Estimated by a model fitted to DFT

Cu(111)/Y$_2$SiO$_5$(20$\bar{1}$) junction by surrogate r2SCAN+rVV10 (remark: this method failed a lab check: work of separation) => interface separation energy 0.98 J/m²
TmTl(110)/PdHg(110) junction by surrogate r2SCAN+rVV10 => interface separation energy 2.23 J/m²
YSi(111)/MnPt(001) junction by surrogate r2SCAN+rVV10 => interface separation energy 3.02 J/m²
Co$_2$FeAl(100)/K$_2$PdCl$_4$(111) junction by surrogate r2SCAN+rVV10 (remark: this method failed a lab check: work of separation) => interface separation energy 1.42 J/m²
P42/mnm IrO2(110) on P-4m2 HgCdTe2(100) [zincblende (110)] by surrogate r2SCAN+rVV10 (remark: this method failed a lab check: work of separation) => interface separation energy 1.44 J/m²
ZrN(100)/CaCd$_2$As$_2$(0001) junction by surrogate r2SCAN+rVV10 (remark: this method failed a lab check: work of separation) => interface separation energy 1.02 J/m²
SmRh(110)/PbF$_2$(111) junction by surrogate r2SCAN+rVV10 (remark: this method failed a lab check: work of separation) => interface separation energy 1.67 J/m²
CuAl$_2$(211)/AlInP$_2$(112) [zincblende (110)] junction by surrogate r2SCAN+rVV10 (remark: this method failed a lab check: work of separation) => interface separation energy 1.31 J/m²
Pbcm PbO(100) on P63/mmc BaNiO3(10-10) by surrogate r2SCAN+rVV10 => interface separation energy 0.39 J/m²
α-W(111)/TiB$_2$(0001) junction by surrogate r2SCAN+rVV10 => interface separation energy 5.02 J/m²
P213 CoSi(100) on P3121 IrGe4(0001) by surrogate r2SCAN+rVV10 => interface separation energy 2.75 J/m²
Bi$_2$Ir$_2$O$_7$(111)/Ir$_4$Si$_5$(100) junction by surrogate r2SCAN+rVV10 => interface separation energy 2.44 J/m²
Sc-terminated ScB$_2$(0001)/Au(001) interface by surrogate r2SCAN+rVV10 (remark: this method has passed no lab check, and failed one on pairs that react) => work of interfacial separation per unit area 3.88 J/m²
P42/mnm SnO2(110) on F-43m CdTe(110) by surrogate r2SCAN+rVV10 => interface separation energy 0.97 J/m²
NiS(11$\bar{2}$0)/Pd(100) junction by surrogate r2SCAN+rVV10 => interface separation energy 2.42 J/m²
RbCl(100)/Mg$_3$NF$_3$(100) junction by surrogate r2SCAN+rVV10 => interface separation energy 0.39 J/m²
BaBiO$_3$(010)/cubic BN(110) junction by surrogate r2SCAN+rVV10 => interface separation energy 1.95 J/m²
SrAg$_5$(0001)/LaGa$_2$(0001) junction by surrogate r2SCAN+rVV10 => interface separation energy 2.05 J/m²
P21212 Pd7Se4(100) on I4/mmm Pt2Si(112) by surrogate r2SCAN+rVV10 => interface separation energy 2.42 J/m²
Au(110)/PtTe(0001) junction by surrogate r2SCAN+rVV10 => interface separation energy 1.28 J/m²
Nb$_2$GaC(0001)/AlNbO$_4$(001) junction by surrogate r2SCAN+rVV10 (remark: this method failed a lab check: work of separation) => interface separation energy 2.04 J/m²
Pmmn Ag3Sn(001) on Fm-3m LaTe(100) by surrogate r2SCAN+rVV10 => interface separation energy 1.26 J/m²
LaPd$_3$(111)/PtGe(011) junction by surrogate r2SCAN+rVV10 => interface separation energy 2.41 J/m²
Rh$_2$P(100)/Bi$_3$Se$_4$(0001) junction by surrogate r2SCAN+rVV10 => interface separation energy 2.45 J/m²